Values estimated by a neural network.

| formula | symmetry | case | method | remark | result |
|---|---|---|---|---|---|
| Sc-Zr-Ru compound Sc3ZrRu | C2/m, no. 12 | (100) facet | ML-r²SCAN | - | WF 3.10 eV |
| Ba1 Ca1 Ge1 O4 | P2_12_12_1, no. 19 | - | ML-r²SCAN | - | high-frequency dielectric constant 3.37 |
| InAs0.5P0.5/In0.125Al0.875As0.4375Sb0.5625 grown on GaSb(001) | - | - | ML-HSE06 + SOC | this method failed a lab check | valence band offset ΔEv (positive if lower in In0.125Al0.875As0.4375Sb0.5625) -0.19 eV |
| Mn0.42Co0.31B0.27 glass | - | - | ML-r²SCAN | a learned potential made the glass | ΔEf -0.05 eV atom⁻¹ |
| La3 Li1 N4 Sb6 Zr3 | R-3m, no. 166 | - | ML-r²SCAN | - | shear modulus 24.8 GPa |
| Y-Nb-Pd-Sn compound YNbPd2Sn2 | Pmn2_1, no. 31 | (010) facet | an ML model of the study of adsorption in HSE06 (starting from r2SCAN's structures) | - | CO adsorption energy (HSE06) -1.64 eV |
| a-Ta0.7Y0.3O2.2 deposited on Si | - | - | ML-r2SCAN with hybrid band edges | a learned potential made the glass; this method failed a lab check | electron injection barrier 0.90 eV |
| palladium gallium arsenide Pd3GaAs | Pmc2_1, no. 26 | (101) facet | ML-r²SCAN | - | surface energy σ 1.10 J m-2 |
| CdTeW3Se3S6 | P-1 | - | ML-r2SCAN+rVV10 | without LO-TO splitting | highest Γ-point phonon frequency 432 cm^-1 |
| sodium dysprosium sulfide NaDyS2 | R-3m, no. 166 | - | ML-r²SCAN | - | bulk modulus B0 49.8 GPa |
| H6C2Se2SBr4 | P1, no. 1 | - | ML-HSE06 | - | estimated band gap 2.48 eV |
| Y9TaNb2Ga2Sn | R-3m | neutral Nb vacancy, Nb-rich | ML-r²SCAN | - | defect formation energy 1.05 eV |
| cesium neptunium scandium sulfide Cs2NpSc4S9 | P1, no. 1 | - | ML-r2SCAN and r2SCAN+rVV10 | - | static relative permittivity 12.6 |
| H2 O3 S1 | P2_12_12_1, no. 19 | - | ML-r2SCAN+rVV10 | - | electron effective mass 2.13 m_0 |
| C6H7N3 | P2_1/c, no. 14 | - | ML-r²SCAN | without LO-TO splitting | highest Γ-point phonon frequency 3295 cm^-1 |
| monolayer PbI2 on AuIn2(111) | - | - | ML-r2SCAN+rVV10 with HSE06 band edges | this method failed a lab check | barrier height ΦBn -0.10 eV |
| cubic Mo(110) deposited on orthorhombic ScAlN2(110) [wurtzite (10-10)], lattice match 2 | - | - | ML-r2SCAN+rVV10 | this method failed a lab check | work of separation (WoS) 2.67 J m-2 |
| vanadium yttrium telluride VYTe | P2_1/c, no. 14 | - | ML-r²SCAN | - | estimated band gap 0.00 eV |
| Mg-Zn-In compound Mg6ZnIn5 | P2/m, no. 10 | - | ML-r²SCAN | - | plasma frequency 8.34 eV |
| CsCoHfO4 | Pna21 | - | ML-HSE06 | - | ΔHf -2.29 eV atom⁻¹ |
| scandium cobalt telluride Sc12Co5Te | Immm, no. 71 | - | ML-r2SCAN+rVV10 | - | estimated band gap 0.00 eV |
| Al10 Cr1 Hf2 Pd1 V3 | Pmmn, no. 59 | - | ML-r²SCAN | - | plasma frequency 2.16 eV |
| orthorhombic V6Si5(011) deposited on hexagonal LaGa2(0001) | - | - | ML-r2SCAN+rVV10 | this method failed a lab check | work of separation (WoS) 3.01 J m-2 |
| AlTiTaO6 | Pnc2 | Al migration by the vacancy mechanism, charge: 2, path: the easiest | ML-HSE06 on a learned potential's paths | - | migration barrier 2.01 eV |
| La-Ga-Ir-Pd compound La2Ga4IrPd | Pm, no. 6 | (001) facet | ML-r²SCAN | - | WF 3.46 eV |
| barium hafnium oxide BaHf2O5 | C2/m, no. 12 | K replacing Ba, at the chemical potential limit most favorable to the defect | ML-r2SCAN with HSE06 band edges | further charges may be stable | E_form (EF at midgap) -0.75 eV |
| P6 Si2 Sr5 (110) surface | Pbam, no. 55 | from the bulk band edges | ML-r2SCAN+rVV10 | - | valence band maximum below the vacuum level 1.97 eV |
| langasite-type Ca3Al3NbSi2O14 | - | H in an interstitial position | ML-HSE06 | further charges may be stable | (0/−) charge transition level above the VBM 4.77 eV |
| Cl2 K2 Pb1 Te1 | I4/mmm, no. 139 | - | ML-r2SCAN+rVV10 | - | electron effective mass 0.28 m_0 |
| tetragonal ZrO2(100) on top of cubic KI(100) | - | - | ML-r2SCAN+rVV10 with HSE06 band edges | - | valence band offset ΔEv (positive if lower in KI) -1.10 eV |
| amorphous Si0.53P0.33Li0.14O1.96 | - | - | ML-r2SCAN+rVV10 | a learned potential made the glass | elastic modulus 57 GPa |
| Fe0.77Zr0.23 glass | - | - | ML-r²SCAN | a learned potential made the glass | ΔEf 0.05 eV atom⁻¹ |